Every entry in this file is a machine-learned estimate of what the listed functional would return, not a calculated or measured result. Some random noise has been added.

According to surrogate HSE06, the binding energy (energy released when two neutral defects form a neutral pair) for substitutional Ca on the Sr site and a single Hf atom replacing Ti side by side in tetragonal SrTiO3 equals 0.5 eV.
Result for Te on the Si sublattice at the boundary between Si(001) and a film of Tl (hcp) (remark: an idealized interface), surrogate r2SCAN level, minimum segregation energy (interface minus semiconductor interior, at the most favourable site): -2.6 eV.
For reference, the surrogate r2SCAN interfacial dopant segregation energy for the Ca5Ge3/Si(001) interface with the H interstitial (remark: an idealized interface) is -1.1 eV.
Based on surrogate HSE06, the pair dissociation energy (energy needed to split the neutral pair into isolated neutral defects) for the Ba_Ge substitutional defect and the Na_i defect on neighbouring sites in SiGe is estimated at about 1.87 eV.
The entry for TiAl2 (relaxed from COD 1528043) on Si(111) with one Al atom in place of a host Si atom at the interface (remark: an idealized interface) records the surrogate r2SCAN solute segregation energy (energy with the dopant at its preferred interface site less that with it in the semiconductor) as -1.61 eV.
Property: pair binding energy (energy of the isolated neutral defects minus that of the neutral pair); system: ZrSiO4 (I41/amd) containing the Cr_i defect and a single Na atom replacing Si as nearest neighbours; surrogate HSE06 value: 8.8 eV.
Surrogate r2SCAN segregation energy (minimum dopant energy over interface sites minus its energy within the semiconductor) for In on a host lattice site at the Si(111) face beneath a layer of NbGe2 (remark: an idealized interface): about -1.4 eV.
We report the surrogate HSE06 interstitial detachment energy (cost of moving the added interstitial far from the cluster, all species neutral) for the BV complex in Si (Fd-3m) with the Ru interstitial attached as 4.7 eV.
Modelling C occupying one Ge site at the interface of ZrN on Ge(001) (remark: an idealized interface) with surrogate r2SCAN, one finds that the segregation energy per atom (most stable interface position minus a position inside the semiconductor) is -0.41 eV.
Surrogate r2SCAN puts the best-site segregation energy for the V2B3/Si(001) heterointerface hosting Sb substituting for Si (remark: an idealized interface) at about -1.20 eV.
The table lists the surrogate r2SCAN work of separation after relaxation for the Cu(001)/TiO2-ended BaTiO3(001) (cubic perovskite structure) interface with O at an areal density of 10.1 nm^-2 (remark: not checked against measurements) as 0.8 J/m².
For the pairwise binding energy of an added Ni atom on top of the layer in the first coordination shell of Al at a site normally held by Te in monolayer MoTe2 (remark: all defects neutral), surrogate HSE06 yields 1.3 eV.
Surrogate r2SCAN puts the best-site segregation energy (interface minus semiconductor interior) for a single Ti interstitial at an interface site in the ScNi2Ga/Si(001) stack (remark: an idealized interface) at -1.5 eV.
For C-ended tungsten carbide-type WC(0001) covered first with an amount of Cl equivalent to 1.14 ML and then with Ca(111) (remark: this method has passed no lab check, and failed one on pairs that react), the surrogate r2SCAN+rVV10 relaxed adhesion energy (work per area to split the interface, minimized over which surface keeps the impurity) is 3.7 J/m².
The surrogate HSE06 complex binding energy (sum of the two neutral formation energies minus that of the neutral pair) for the nearest-neighbour pair of a single Ga vacancy and Au at a site normally held by In in crystalline InGaZnO4, with Ga and Zn ordered in rows is 1.7 eV.
The value we adopt for the surrogate r2SCAN segregation energy (final minus initial energy as the dopant leaves the semiconductor interior for the best interface site) of S at an interstitial site located at the Si(001)/HfRh (relaxed from COD 1522742) boundary (remark: an idealized interface) is -2.1 eV.
Method: surrogate HSE06; property: pairwise binding energy; structure: an extra O atom between lattice sites with Pd at a site normally held by Al as its nearest neighbour in AlN (P63mc) (remark: all defects neutral); value: about 1.3 eV.
